A sulfur antisite on the germanium site in germanium disulphide (I-42d) was studied in ML-r2SCAN with HSE06 band edges (remark: further charges may be stable), where its (0/−) CTL above the VBM equals 2.2 eV.

Within ML-r²SCAN, a LaGa₂/SiGe (110) stack is found to have an interfacial energy γ of 0.5 J/m2.

C₁₂H₁₁FeNO₅S (P-1) was studied in ML-r2SCAN+rVV10, where its ΔHf equals -0.3 eV atom⁻¹.

Within ML-RPBE, a Cs1 Eu1 H6 N3(10-1) slab (C2/c) is found to have a ΔE_N (RPBE) of 1.8 eV.